Formula	Space group	Functional	Resistivity times mean free path along worst axis [×10⁻¹⁶ Ω m²]
Ag₆RhCu	Fmmm, No. 69	ML-DFT (r2SCAN)	15
ZnRhIr2	P-4c2	ML-DFT (r2SCAN)	12
PdY₂As₂	P6₃mc, No. 186	ML-DFT (r2SCAN)	190
Au₆Ir₆Cu₁₀MgY	Cmmm, No. 65	ML-DFT (r2SCAN)	24
Rh₆CoCrBe₁₇Ta₂	I4mm, No. 107	ML-DFT (r2SCAN)	46
Rh₃Mg₂Ge₃	P6₃/mcm, No. 193	ML-DFT (r2SCAN)	26
Sr₃LiSb	Cmcm, No. 63	ML-r2SCAN+rVV10	108
AuZnBa₆	P3̄1c, No. 163	ML-DFT (r2SCAN)	63
Y8Al3Se5	R-3m	ML-DFT (r2SCAN)	42
Cu₄CoZr₆Sb₅	R3̄m, No. 166	ML-DFT (r2SCAN)	57
Ti₄Ga₃	P6₃/m, No. 176	ML-DFT (r2SCAN)	35
Ga₉Y₂Ca	P4/mmm, No. 123	ML-DFT (r2SCAN)	11
PdNi₂Zr₂	P4/mbm, No. 127	ML-DFT (r2SCAN)	17
Ca2MgRh3	P63/mmc	ML-DFT (r2SCAN)	25
Sn₂CuSc₃Se	P4/mmm, No. 123	ML-DFT (r2SCAN)	35
BaMg3B3	Pmmn	ML-DFT (r2SCAN)	78
Ti₂ScAs	Cmmm, No. 65	ML-DFT (r2SCAN)	30
Ag3Sn8Te16Se12	P-1	ML-DFT (r2SCAN)	181
SrPt5As2	Immm	ML-DFT (r2SCAN)	23
UCoNaSe₃	Cmcm, No. 63	ML-DFT (r2SCAN)	409
Sr₃V₁₂Sb	Pmmm, No. 47	ML-DFT (r2SCAN)	63
YZnGa8Au2	R-3m	ML-DFT (r2SCAN)	24
Ti₁₂Nb₃Al₃GeRh	P2₁/m, No. 11	ML-DFT (r2SCAN)	41
Ag₂Mg₃Bi₃	P6̄2m, No. 189	ML-DFT (r2SCAN)	33
Ga₂Ru₂Sc	I4/mmm, No. 139	ML-DFT (r2SCAN)	24
Al₄La₃Ge₂	C2/m, No. 12	ML-DFT (r2SCAN)	34
IrCo₂Zr₅	I4/mcm, No. 140	ML-DFT (r2SCAN)	25
SnTaSc	P4/nmm, No. 129	ML-DFT (r2SCAN)	37
Ni₄Ga₁₀DyLa₃	Pnma, No. 62	ML-DFT (r2SCAN)	68
U₅BaSb₆	R3̄m, No. 166	ML-r2SCAN+rVV10	107
Ga₅Sr	P6/mmm, No. 191	ML-DFT (r2SCAN)	14
Al₃Cu₂PdTi₃	P6̄2m, No. 189	ML-DFT (r2SCAN)	39